At the ML-r²SCAN level, FrInCl3(110) surface (Fm-3m) shows a surface energy of 0.1 J/m². According to ML-r2SCAN+rVV10, SbIn4Te3(310) surface (Pm-3m) has a surface energy of 0.5 J/m². According to ML-r2SCAN+U, Sr5PbO6(10-14) surface (R-3) has a surface energy of 0.6 J/m². At the ML-r2SCAN+rVV10 level, the (210) surface of IrAsSe (P213) shows a surface energy of 2.0 J/m². According to ML-r²SCAN, the (100) surface of Cu2PbScTe3S (P1) has a surface energy of 0.3 J/m². At the ML-r²SCAN level, FrCaH(001) surface (P4/nmm) shows a surface energy of 0.1 J/m². At the ML-r²SCAN level, V2FeSnBiRh5(100) surface (Imm2) shows a surface energy of 1.6 J/m². According to ML-r²SCAN, Y7Sn8RhBi8(0001) surface (R3m) has a surface energy of 0.5 J/m². At the ML-r2SCAN+rVV10 level, the (110) surface of Co5Bi4S9 (I4/mmm) shows a surface energy of 0.7 J/m². At the ML-r²SCAN level, ScGaHfO5(100) surface (Cmc21) shows a surface energy of 1.1 J/m². At the ML-r²SCAN level, CaAuIn(210) surface (Pnma) shows a surface energy of 0.8 J/m². According to ML-r2SCAN+D4, Bi3SbTe2(11-21) surface (P3m1) has a surface energy of 0.4 J/m². At the ML-r²SCAN level, Ca8VGa3Ni4O20(01-11) surface (P-3m1) shows a surface energy of 1.3 J/m². At the ML-r2SCAN+rVV10 level, SnGeNP(103) surface (P4mm) shows a surface energy of 0.6 J/m². At the ML-r2SCAN+rVV10 level, Ti2Fe4Ni2Sb5Te9(001) surface (P21/m) shows a surface energy of 0.5 J/m². According to ML-r²SCAN, the (010) surface of GeS2 (Ibam) has a surface energy of 0.0 J/m².